In place of calculations or measurements, all entries below give a machine-learned model's estimate of what the named method would yield. Some random noise has been added.

Next is an overlayer of W(110) on NbB(010) with C at a dose of 3.6e14 cm^-2 at the buried interface (remark: this method has passed no lab check, and failed one on pairs that react), where ML-estimated r2SCAN+rVV10 puts the relaxed separation work at 4.5 J/m2.
According to ML-estimated HSE, the binding energy (positive if they attract) (between neutral defects) for a defect pair of Au on the Hf site and Mg on the Hf site in orthorhombic HfO₂ (Pca2₁, #29) equals about 0.5 eV.
The table lists the ML-estimated HSE binding energy (positive if they attract) (between neutral defects) for Mo on Ge's site next to interstitial Ti in diamond-cubic Ge (Fd-3m) as 2.1 eV.
We consider the TiN(001)/NbB(010) interface with 7.2 atoms/nm² of N (remark: this method has passed no lab check, and failed one on pairs that react), for which the ML-estimated r2SCAN+rVV10 relaxed interfacial work of separation is 1.2 J/m2.
If you need the bulk-to-interface segregation energy for C at an interstitial site at the boundary between Si(001) and a film of PdAs2 (relaxed from COD 9012346) (remark: an idealized interface), ML-estimated r²SCAN gives about -1.7 eV.
Density functional theory with ML-estimated r²SCAN puts the interfacial work of separation (both surfaces relaxed, impurity retained by the one that binds it more strongly) for Ag(001)/rutile-structured GeO2(100) with C at 9.2 atoms per nm² between film and substrate (remark: not checked against measurements) at 0.0 J/m2.
If you need the best-site segregation energy for Mg on a host lattice site placed at the HfC (rock salt)-on-Ge(111) interface (remark: an idealized interface), ML-estimated r²SCAN gives -1.76 eV.
The ML-estimated r²SCAN value of the interfacial work of separation (both surfaces relaxed, impurity retained by the one that binds it more strongly) for an interface holding Mg at an areal density of 13.5 nm^-2 between Nb(110) and B-terminated Ta2B(001) (remark: not checked against measurements) is 2.88 J/m2.
The value we adopt for the ML-estimated r2SCAN+rVV10 work of separation (relaxed separated slabs minus the joined interface, per unit area, with the impurity on its preferred side) of the Ni(111)/AlF3(11-20) interface with 7.2e14 atoms/cm² of Zr (remark: this method failed a lab check: a work of adhesion's change between two substrates) is 1.35 J/m2.
Using ML-estimated r2SCAN+rVV10, we find that the relaxed work of separation (cost per unit area of detaching the film, with the impurity on the more favourable face) for the W(110)-on-N-terminated tungsten carbide-structured TaN(10-12) interface carrying 4.7 atoms/nm² of B (remark: this method has passed no lab check, and failed one on pairs that react) is 3.8 J/m2.
The ML-estimated r²SCAN number for the dopant segregation energy (positive if the dopant prefers the semiconductor interior to every interface site) of vanadium at an interstitial site at the interface of Ni2Si on Ge(001) (remark: an idealized interface) is -2.58 eV.
The table lists the ML-estimated HSE stepwise interstitial binding energy for the Na_i defect added to the Te2V cluster in diamond-cubic Ge (Fd-3m) (remark: all defects neutral) as about 1.2 eV.
For an interstitial Mn atom located at the Ge(001)/CaSi boundary (remark: an idealized interface), we find the ML-estimated r²SCAN segregation energy (energy change on moving the dopant from inside the semiconductor to its most stable interface site) to be about -2.72 eV.
For an extra vanadium atom between lattice sites sitting between the Mo3Ge film and the SiGe(110) surface (remark: an idealized interface), the segregation energy (best interface site versus semiconductor bulk, negative values favour pile-up) at the ML-estimated r²SCAN level of theory is about -2.6 eV.
Next is the Fe_i defect at the interface that Si(001) forms with Mo3Ga (relaxed from COD 4003990) (remark: an idealized interface), where ML-estimated r²SCAN puts the bulk-to-interface transfer energy (dopant energy at the best interface site minus that in the semiconductor) at -2.93 eV.
